Machine-learning estimates, not calculations

{"compound": "HfSiO4", "system": "+1 state of Pd interstitial, zircon-type", "method": "ML-r2SCAN", "long-range migration barrier [eV]": 0.44}
{"compound": "Mo", "space_group": "Im-3m", "system": "C migration by the vacancy mechanism, bcc, on Mo's site, paired with a vacancy of Mo", "method": "ML-predicted r2SCAN", "migration barrier [eV]": 1.5}
{"compound": "GaAs", "system": "interstitial Sn atom with charge +4, zinc-blende", "method": "surrogate r2SCAN", "hopping barrier for long-range diffusion [eV]": 1.8}
{"compound": "In0.5Ga0.5As, with In and Ga in alternate (001) planes (the real alloy is mostly random)", "system": "Co in interstitial configuration [0]", "method": "estimated r2SCAN", "diffusion barrier [eV]": 0.27}
{"compound": "SiC", "space_group": "F-43m", "system": "vacancy-mediated ruthenium diffusion, 3C, on Si's site, paired with a vacancy of Si, charge +3", "method": "estimated HSE06", "hopping barrier for long-range diffusion [eV]": 6.26}
{"compound": "Ga2O3", "system": "Re_Ga-V_Ga pair [+1], β-phase", "method": "surrogate HSE06", "long-range migration barrier [eV]": 3.18}
{"compound": "MoS2", "system": "interstitial Ga atoms [-1], bulk 2H", "method": "surrogate HSE06", "energy barrier for diffusion (excluding formation) [eV]": 1.19}
{"compound": "ZnS", "space_group": "F-43m", "system": "interstitial Ru diffusion, zinc-blende, charge +3", "method": "estimated r2SCAN", "migration enthalpy [eV]": 1.28}
{"compound": "tetragonal ZrO2", "system": "Pd_i in the +3 charge state", "method": "surrogate r2SCAN", "migration barrier [eV]": 2.31}
{"compound": "SrTiO3", "system": "I in interstitial configuration in charge state +1, tetragonal", "method": "ML-predicted HSE06", "long-range migration barrier [eV]": 1.47}
{"compound": "polar orthorhombic HfO2", "system": "Re(i) with charge +1", "method": "ML-estimated r2SCAN", "migration energy [eV]": 2.69}
{"compound": "wurtzite BeO", "system": "+1 state of interstitial Lu", "method": "estimated r2SCAN", "migration barrier [eV]": 1.65}
{"compound": "TiO2", "space_group": "I41/amd", "system": "vacancy-mediated Ta diffusion, anatase, on Ti's site, paired with a vacancy of Ti, charge -3", "method": "ML-predicted r2SCAN", "hopping barrier for long-range diffusion [eV]": 2.77}
{"compound": "rock-salt TiN", "system": "Cr(N) diffusing via V(N)", "method": "ML-estimated r2SCAN", "activation energy for migration [eV]": 3.67}
{"compound": "fluorite CaF2", "system": "substitutional Si on the Ca sublattice diffusing with a Ca vacancy in charge state 0", "method": "estimated r2SCAN", "energy barrier for diffusion (excluding formation) [eV]": 2.07}
{"compound": "GaP", "space_group": "F-43m", "system": "mobile interstitial Ca carrying total charge +2, zinc-blende", "method": "estimated HSE06", "migration barrier [eV]": 1.46}
{"compound": "zinc-blende InP", "system": "mobile interstitial Au with charge -1", "method": "surrogate HSE06", "energy barrier for diffusion (excluding formation) [eV]": 0.78}
{"compound": "YF3", "space_group": "Pnma", "system": "Cu_int [+1], orthorhombic", "method": "ML-r2SCAN", "migration barrier [eV]": 1.1}
{"compound": "β-Si3N4", "system": "interstitial vanadium diffusion, q = 0", "method": "estimated r²SCAN", "migration barrier [eV]": 0.67}
{"compound": "zinc-blende BAs", "system": "Mo interstitial in charge state 0", "method": "ML-r2SCAN", "rate-limiting migration barrier [eV]": 2.53}
{"compound": "hcp Co", "system": "Ca_Co + V_Co complex", "method": "surrogate r2SCAN", "energy barrier for diffusion (excluding formation) [eV]": 1.24}
{"compound": "θ-Al2O3", "system": "Te_i in charge state +2", "method": "estimated HSE06", "kinetic barrier to long-range diffusion [eV]": 0.91}